Estimated by a model fitted to DFT

Im-3m Ta(110) on P4/mmm FePt(100); surrogate r²SCAN+rVV10; interfacial work of separation 5.7 J m-2
ThIr5 (0001) [P6/mmm] on HoTl (100) [Pm-3m]; surrogate r²SCAN+rVV10; interfacial work of separation 4.8 J m-2
YCuO2 (11-22) [P63/mmc] on GeTe (100) [Fm-3m]; surrogate r²SCAN+rVV10; interfacial work of separation 0.7 J m-2
Pnma Ni2Ge(100) on Pm-3m PbTiO3(110); surrogate r²SCAN+rVV10 (remark: this method failed a lab check: work of separation); interfacial work of separation 1.3 J m-2
molybdite-structured MoO3 (100)–TiAl (101) interface; surrogate r²SCAN+rVV10 (remark: this method failed a lab check: a work of adhesion's change between two substrates); interfacial work of separation 3.4 J m-2
P4/mmm FePt(101) on P63/m Si3N4(10-10); surrogate r²SCAN+rVV10 (remark: this method failed a lab check: work of separation); interfacial work of separation 2.1 J m-2
Dy (10-10) [P63/mmc] on SiC (110) [F-43m]; surrogate r²SCAN+rVV10 (remark: this method failed a lab check: work of separation); interfacial work of separation 3.4 J m-2
TaRu (101) [P4/mmm] on CdSe (10-10) [P63mc]; surrogate r²SCAN+rVV10 (remark: this method failed a lab check: work of separation); interfacial work of separation 1.7 J m-2
NbAs (001) [I41md] on HfC (100) [Fm-3m]; surrogate r²SCAN+rVV10; interfacial work of separation 3 J m-2
P-4m2 AlInAs2(100) [zincblende (110)] on F-43m CuI(110); surrogate r²SCAN+rVV10; interfacial work of separation 1 J m-2
NaHoS2 (10-11) [R-3m] on Si (110) [Fd-3m]; surrogate r²SCAN+rVV10; interfacial work of separation 1.1 J m-2
CoSn2 (100) [I4/mcm] on Fe (110) [Im-3m]; surrogate r²SCAN+rVV10; interfacial work of separation 2.4 J m-2
BaAg5 (11-21) [P6/mmm] on HfSi2 (001) [Cmcm]; surrogate r²SCAN+rVV10; interfacial work of separation 1.8 J m-2
SrPd5 (10-10) [P6/mmm] on Ni3B (010) [Pnma]; surrogate r²SCAN+rVV10; interfacial work of separation 4 J m-2
I4/mmm In(110) on Cccm SrGa2Te4(010); surrogate r²SCAN+rVV10 (remark: this method failed a lab check: work of separation); interfacial work of separation 0.4 J m-2
CaAg (111) [Cmcm] on Sc4C3 (110) [I-43d]; surrogate r²SCAN+rVV10 (remark: this method failed a lab check: work of separation); interfacial work of separation 1.7 J m-2
SiSe2 (010) [Ibam] on LaOBr (001) [P4/nmm]; surrogate r²SCAN+rVV10; interfacial work of separation 0.3 J m-2
Fm-3m LaH2(111) on F-43m BAs(110); surrogate r²SCAN+rVV10 (remark: this method failed a lab check: work of separation); interfacial work of separation 1.7 J m-2
scheelite-structured HfGeO4 (001)–CuAu (101) interface; surrogate r²SCAN+rVV10 (remark: this method failed a lab check: a work of adhesion's change between two substrates); interfacial work of separation 0.8 J m-2
FeGa3 (101) [P42/mnm] on Zn2SnO4 (010) [Imma] [spinel (110)]; surrogate r²SCAN+rVV10; interfacial work of separation 3.1 J m-2
W (111) [Pm-3n] on BeS (111)A [F-43m]; surrogate r²SCAN+rVV10 (remark: this method failed a lab check: work of separation); interfacial work of separation 2.9 J m-2
MnPt (001) [P4/mmm] on NiSb (10-10) [P63/mmc]; surrogate r²SCAN+rVV10; interfacial work of separation 2.6 J m-2
W (100) [Im-3m] on MgF2 (100) [P42/mnm]; surrogate r²SCAN+rVV10 (remark: this method failed a lab check: work of separation); interfacial work of separation 0.9 J m-2
Pm-3n Cr3Si(100) on I4/mmm Ba4As2O(001); surrogate r²SCAN+rVV10 (remark: this method failed a lab check: work of separation); interfacial work of separation 1.5 J m-2
BaHI (001) [P4/nmm] on Ca4Bi2O (001) [I4/mmm]; surrogate r²SCAN+rVV10; interfacial work of separation 0.5 J m-2
Pt (110) [Fm-3m] on GeTe (100) [Fm-3m]; surrogate r²SCAN+rVV10 (remark: this method failed a lab check: work of separation); interfacial work of separation 2.8 J m-2
P4/mmm CuAu(001) on I-43d Y2C3(100); surrogate r²SCAN+rVV10; interfacial work of separation 2.6 J m-2
rhenium diboride-structured ReB2 (11−20)–Cu (111) interface; surrogate r²SCAN+rVV10 (remark: this method has passed no lab check, and failed one on pairs that react); interfacial work of separation 3.9 J m-2
NbGe2 (10-11) [P6222] on CoSi2 (111) [Fm-3m]; surrogate r²SCAN+rVV10; interfacial work of separation 2.5 J m-2
PtGe2 (101) [Pnnm] on Co2Al9 (001) [P21/c]; surrogate r²SCAN+rVV10; interfacial work of separation 2.9 J m-2
TiSi2 (111) [Fddd] on LuPd (100) [Pm-3m]; surrogate r²SCAN+rVV10; interfacial work of separation 3 J m-2
ruthenium diboride-structured OsB2 (110)–Ba (110) interface; surrogate r²SCAN+rVV10 (remark: this method has passed no lab check, and failed one on pairs that react); interfacial work of separation 2 J m-2